Surrogate-model predictions for possibly hypothetical materials (not calculations)

ML-r2SCAN with HSE06 band edges gives a Mn substitutional on Cu in CaCuSF in P4/nmm (at the defect's most favorable μ limit) (remark: further charges may be stable) a defect formation energy E^f for a mid-gap Fermi level of 1.2 eV. ML-r2SCAN+rVV10 with HSE06 band edges gives the Sb(0001)/monolayer WSSe (S side down) junction (remark: this method failed a lab check) a Schottky barrier Φ_n of 0.3 eV. ML-r2SCAN predicts that Cr2Os6C(01-11) surface in P-3m1 has an electron work function of 4.9 eV. ML-HSE06 gives layered double perovskite Cs4CdSb2Cl12 a predicted E_gap of 3.2 eV. ML-r2SCAN+rVV10 predicts that Ga(010) on top of tetragonal zirconia-type HfO2(001) (remark: this method failed a lab check) has an interfacial work of separation of 0.8 J/m^2. ML-r2SCAN+rVV10 gives Se-Si-As-Sb glass (25 at.% Si, 21 at.% As and 8 at.% Sb, balance Se) (remark: a learned potential made the glass) a Young's modulus of 19 GPa. ML-r2SCAN predicts that Ca3Y3Cu8Si4(010) surface in Cm has an electron work function of 3.5 eV. ML-r2SCAN+rVV10 with HSE06 band edges gives a N substitutional on S in As2SeS2 in P21/c (remark: further charges may be stable) a transition level ε(−1/0) measured from the VBM of 0.6 eV. ML-r2SCAN+U gives a neutral vacant O site in CdNiP2O7 in P21/c (O-rich limit) a formation enthalpy of 4.6 eV. ML-r2SCAN predicts that YPt2 on c-BN(001) has an interfacial energy γ of 3.3 J/m^2. ML-r2SCAN+rVV10 gives Na2S(111) (Fm-3m) grown on LaLuO3(001) (Pnma) (remark: this method failed a lab check) an interfacial work of separation of 0.6 J/m^2. ML-r2SCAN predicts that Sr3RhAmO6 in R-3c (at T = 300 K) has an isotopically pure κ_ph of 4 W/m·K. ML-r2SCAN+rVV10 gives amorphous Si45Ca25La18B12 oxynitride with 28% N (remark: a learned potential made the glass) a material density of 3.6 g cm⁻³. ML-r2SCAN predicts that Sr5Mg15As8S8(021) surface in Pmc21 has an IP of 4.2 eV. ML-HSE06 gives Te-Sb-Ga glass (33 at.% Sb and 15 at.% Ga, balance Te) (remark: a learned potential made the glass) a predicted gap without tail states of 1.3 eV. ML-r2SCAN predicts that Zr12TiAl3(101) surface in P4/mmm has a surface energy per unit area of 1.9 J/m^2. ML-DD-RSH-CAM predicts that a vacant Pb site in K2Pb3F8 in C2/m (remark: further charges may be stable) has a transition level ε(0/+1) measured from the VBM of 2.0 eV. an ML model of the study of a defect (r2SCAN, against HSE06's band edges, with one trapped carrier's self-interaction removed) gives Nd on Sr's site in Sr2BaS3 in P-3m1 (remark: further charges may be stable) an E_f(defect) at E_F = (E_V + E_C)/2 for the most favorable chemical potentials of -1.2 eV. ML-r2SCAN+rVV10 with HSE06 band edges gives the Mg(10-11) (P63/mmc)/CdSe(110) (F-43m) contact (remark: this method failed a lab check) a Schottky barrier Φ_n of -0.3 eV. ML-HSE06 gives La on Ca's site in CaMg2As2 in P-3m1 (remark: further charges may be stable) a transition level ε(−1/0) measured from the VBM of 2.1 eV. ML-r2SCAN+rVV10 with HSE06 band edges gives the LiCoO2(0001) (R-3m)/BAs(110) (F-43m) heterointerface a valence band discontinuity ΔE_v (positive if higher in LiCoO2) of -0.8 eV. ML-r2SCAN gives a dilute Rh solute in Sc in Fm-3m a dissolution energy from the elemental solute of -1.5 eV. ML-r2SCAN gives Al2O3 with a Lu3Pd overlayer (remark: a learned potential made the glass) an unrelaxed W_sep of 3.9 J/m^2. ML-r2SCAN gives Al2Cu(116) surface in I4/mmm an electron work function of 4.3 eV. ML-r2SCAN predicts that Al8SiS14 in Cm (temperature: 300) has a r2SCAN-BTE orientationally averaged lattice thermal conductivity at 300 K in the isotopically pure limit of 5 W/m·K. ML-DD-RSH-CAM predicts that a Sn substitutional on In in ZnInAlO4 in Cmcm (remark: further charges may be stable) has a transition level ε(0/+1) measured from the VBM of 4.8 eV. an ML model of a dielectric-dependent hybrid + spin-orbit coupling gives the β-Al1.25Ga0.75O3/β-Al0.5In0.25Ga1.25O3 interface, coherently strained to (−201)-oriented β-Ga2O3 (remark: this method failed a lab check) a conduction band discontinuity ΔE_c (positive if higher in β-Al0.5In0.25Ga1.25O3) of -0.8 eV. ML-r2SCAN with HSE06 band edges predicts that a LaZn/AlGaN2(000-1) stack (remark: this method failed a lab check) has a Schottky barrier Φ_n of 2.2 eV. ML-r2SCAN+rVV10 gives the (110) surface of InAlSe3 in Cmc21 a surface energy per unit area of 0.3 J/m^2. an ML model of a dielectric-dependent hybrid + spin-orbit coupling predicts that the β-Al0.75In0.5Ga0.75O3/β-AlIn0.25Ga0.75O3 interface, coherently strained to (001)-oriented β-Al0.25Ga1.75O3 (remark: this method failed a lab check) has a valence band discontinuity ΔE_v (positive if higher in β-Al0.75In0.5Ga0.75O3) of 0.3 eV. ML-r2SCAN predicts that HfSe3 (hafnium triselenide) in P21/m has an electron effective mass of 0.4 m0. ML-r2SCAN predicts that C34H30O8 in P-1 has an orientation-averaged linear expansion coefficient α(300 K) of 20 ×10⁻⁶ K⁻¹.